Machine-learning estimates, not calculations

Task: estimate the ML-estimated HSE06 result for a complex of substitutional arsenic on the germanium sublattice and niobium substituting for germanium in rutile GeO2 (P42/mnm) (remark: shallow levels aren't counted).
Answer: +2/0 thermodynamic level (from VBM) 3 eV

Task: estimate the ML-predicted HSE06 result for Ca on Al's site next to Te on N's site in wurtzite AlN (P63mc) (remark: shallow levels aren't counted).
Answer: ε(+3/+2) above the valence band maximum 0.58 eV

Q: What does ML-estimated HSE06 give for an extra Na atom between lattice sites next to a single Co interstitial in diamond cubic Si (Fd-3m) (remark: shallow levels aren't counted)?
A: The transition level above valence band (+1/0) is 1.02 eV.

Task: estimate the surrogate HSE06 result for a B_Al substitution paired with a H_i interstitial in α-Al2O3 (R-3c) (remark: shallow levels aren't counted).
Answer: thermodynamic charge transition level (+2/+1) from the valence band 0.19 eV

Q: What does ML-HSE06 give for Ge on Si's site next to P on Si's site in β-Si3N4 (remark: shallow levels aren't counted)?
A: The energy of the -3/-5 transition above the valence band top is 5.65 eV.

Q: What does estimated HSE06 give for the N interstitial directly beside Fe substituting for Zr in Hf0.5Zr0.5O2 in hafnia's polar orthorhombic form, with Hf and Zr in alternate (001) planes (remark: shallow levels aren't counted)?
A: The transition level above valence band (0/-1) is 2.69 eV.

Q: What does surrogate HSE06 give for an O vacancy next to an extra, interstitial Be atom in monoclinic HfO2 (remark: shallow levels aren't counted)?
A: The energy of the +4/+2 transition above the valence band top is 2.76 eV.

Q: What does estimated HSE06 give for W on Y's site next to interstitial Be in cubic Y2O3 (Ia-3) (remark: shallow levels aren't counted)?
A: The transition level above valence band (+3/+1) is 3.76 eV.

Task: estimate the surrogate HSE06 result for C on O's site next to S on O's site in rutile TiO2 (P42/mnm) (remark: shallow levels aren't counted).
Answer: ε(+8/+6) referenced to the valence band edge 1.21 eV

Task: estimate the ML-HSE06 result for Ca at a Zn site next to a V_Zn vacancy in zinc-blende ZnS (remark: shallow levels aren't counted).
Answer: energy of the +1/0 transition above the valence band top 0.17 eV

Q: What does ML-HSE06 give for a single Sn atom replacing C as a nearest neighbour of substitutional P on the Si site in 4H-SiC (P63mc) (remark: shallow levels aren't counted)?
A: The position of the +2/+1 level above the VBM is 0.15 eV.

Task: estimate the estimated HSE06 result for As at a Ga site paired with substitutional C on the O sublattice in β-Ga2O3 (remark: shallow levels aren't counted).
Answer: 0/-2 ionization level above the VBM 4.12 eV